Estimates for ideal, clean interfaces

{"compound": "P6/mmm SrAg5(0001) grown on P63/mmc MoSe2(0001)", "method": "ML-estimated r²SCAN+rVV10", "remark": "this method failed a lab check: work of separation", "work of separation per unit area [J/m^2]": 0.9}
{"compound": "Im-3m Na(110) grown on P-6m2 ZrTe(11-20)", "method": "ML-estimated r²SCAN+rVV10", "work of separation per unit area [J/m^2]": 0.7}
{"compound": "Pm-3m SrHg(111) grown on P-3m1 MgO2H2(0001)", "method": "ML-estimated r²SCAN+rVV10", "remark": "this method failed a lab check: work of separation", "work of separation per unit area [J/m^2]": 0.8}
{"compound": "interface between K(110) and NbB(010)", "method": "ML-estimated r²SCAN+rVV10", "remark": "this method has passed no lab check, and failed one on pairs that react", "interface separation energy [J/m^2]": 0.7}